To the reader: each result here is what a machine-learned model estimates the named functional would give, not a calculation or measurement. Some random noise has been added.

For a substitutional Sn atom directly beside Na on a host lattice site in silicon, the defect binding energy (pair and separate parts all uncharged, positive means bound) at the estimated HSE06 level of theory is 0.6 eV.
The pairing energy (isolated neutral defects minus neutral pair, positive if bound) obtained with estimated HSE06 for the Ge monovacancy adjacent to one Co atom in an interstitial position in SiGe is about 3.8 eV.
What does estimated r2SCAN give for the segregation energy (minimum dopant energy over interface sites minus its energy within the semiconductor) of a single Be atom replacing Si at the interface between Lu5Si3 and Si(001) (remark: an idealized interface)? about -1.7 eV.
Q: What is the estimated r2SCAN segregation energy (final minus initial energy as the dopant leaves the semiconductor interior for the best interface site) for Sb occupying one Si site at the junction of TiAl2 (relaxed from COD 1528043) and Si(111) (remark: an idealized interface)? A: -0.9 eV.
With exchange and correlation described by estimated r2SCAN, the interface segregation energy (referenced to the dopant inside the semiconductor, negative if the best interface site attracts it) for substitutional In at the interface of Al on Si(111) (remark: an idealized interface) is -0.93 eV.
